Q: What does ML-r²SCAN give for LiCr(CO3)2 (R-3)?
A: The ε(0) is 8.0.

Q: What does ML-r2SCAN+U and HSE06 give for the thallium copper bromide TlCuBr$_{4}$ (C2/c, no. 15)?
A: The ε(0) is 9.4.

Q: What does ML-r²SCAN give for TiGeO4 (Pmn21)?
A: The ε(0) is 53.5.

Task: estimate the ML-r²SCAN result for Cu$_{5}$S$_{5}$Se$_{4}$VY$_{3}$ (Cm, no. 8).
Answer: ε(0) 13.6

Task: estimate the ML-HSEsol result for K$_{2}$O$_{12}$Te$_{3}$V (R$\bar{3}$m, no. 166).
Answer: ε(0) 18.8

Task: estimate the ML-r²SCAN result for O$_{5}$S$_{2}$Si$_{2}$Tb$_{2}$ (I4/mmm, no. 139).
Answer: ε(0) 11.4

Task: estimate the ML-r2SCAN+U and HSE06 result for Sr$_{2}$Mn$_{2}$Si$_{4}$O$_{11}$(OH)$_{4}$·2H$_{2}$O (C2, no. 5).
Answer: ε(0) 7.5

Q: What does ML-r²SCAN give for iodic anhydride (P2$_{1}$/c, no. 14)?
A: The ε(0) is 21.5.

Q: What does ML-r²SCAN give for SnTeO3 (R3c)?
A: The ε(0) is 16.6.

Task: estimate the ML-r2SCANh result for cubic zirconium(IV) molybdate (P2$_{1}$3, no. 198).
Answer: ε(0) 11.5

Task: estimate the ML-r²SCAN result for the hafnium palladium oxide Hf$_{7}$PdO$_{16}$ (P$\bar{1}$, no. 2).
Answer: ε(0) 19.6

Q: What does ML-r²SCAN give for lanthanum sesquioxide (Pbcn, no. 60)?
A: The ε(0) is 25.0.

Q: What does ML-r²SCAN give for NbO$_{26}$Ta$_{3}$Te$_{8}$ (P$\bar{1}$, no. 2)?
A: The ε(0) is 39.5.

Q: What does ML-r2SCAN+rVV10 give for CaO$_{4}$SiZn (Pnma, no. 62)?
A: The ε(0) is 8.5.

Task: estimate the ML-r²SCAN result for BaSrSiO4 (Cc).
Answer: ε(0) 13.3

Q: What does ML-HSEsol give for Br$_{8}$PoRb$_{2}$Sn$_{4}$ (I4/m, no. 87)?
A: The ε(0) is 18.5.

Q: What does ML-r²SCAN give for thorium oxide selenide (P4/nmm, no. 129)?
A: The ε(0) is 23.9.

Q: What does ML-r2SCAN and HSE06 give for BaAl2H8 (P4/mnc)?
A: The ε(0) is 9.9.

Q: What does ML-r2SCAN+rVV10 give for magnesium gallium sulfide (I$\bar{4}$, no. 82)?
A: The ε(0) is 7.8.

Q: What does ML-r²SCAN give for the titanium tin oxide TiSn$_{3}$O$_{8}$ (Cmmm, no. 65)?
A: The ε(0) is 19.7.

Task: estimate the ML-r2SCAN+U+rVV10 and HSE06 result for the rubidium manganese chloride Rb$_{6}$MnCl$_{8}$ (Fm$\bar{3}$m, no. 225).
Answer: ε(0) 4.95

Q: What does ML-r2SCAN and HSE06 give for Ge$_{2}$O$_{8}$PtSr$_{2}$ (Aem2, no. 39)?
A: The ε(0) is 9.6.

Task: estimate the ML-r2SCAN+U and HSE06 result for Li8CaO6 (Pmm2).
Answer: ε(0) 10.0

Task: estimate the ML-r²SCAN result for the scandium aluminum titanium oxide ScAlTiO$_{5}$ (Amm2, no. 38).
Answer: ε(0) 16.7

Q: What does ML-r2SCAN and r2SCAN+rVV10 give for CH$_{3}$BrH$_{3}$AsO$_{2}$·H$_{2}$O (P2$_{1}$, no. 4)?
A: The ε(0) is 5.29.

Q: What does ML-r2SCAN and HSE06 give for Cl$_{3}$La$_{2}$N (Ibam, no. 72)?
A: The ε(0) is 13.1.

Task: estimate the ML-HSE06 result for Ca$_{2}$O$_{6}$TeTi (R3, no. 146).
Answer: ε(0) 17.8

Task: estimate the ML-r2SCAN+U, with HSE06's ε∞ result for Al$_{2}$BaGeO$_{7}$V (Pm$\bar{3}$m, no. 221).
Answer: ε(0) 9.6

Q: What does ML-r²SCAN give for Al$_{4}$Sb$_{2}$SeTe$_{2}$ (P4mm, no. 99)?
A: The ε(0) is 9.6.

Task: estimate the ML-r2SCANh result for the sodium calcium vanadium oxide Na$_{4}$Ca$_{3}$V$_{2}$O$_{12}$ (P6$_{1}$22, no. 178).
Answer: ε(0) 7.9

Task: estimate the ML-r²SCAN result for the barium magnesium tin nitride BaMg$_{3}$SnN$_{4}$ (Cmc2$_{1}$, no. 36).
Answer: ε(0) 16.8

Task: estimate the ML-HSE06+D3 result for AsBrTe (R3m, no. 160).
Answer: ε(0) 39.0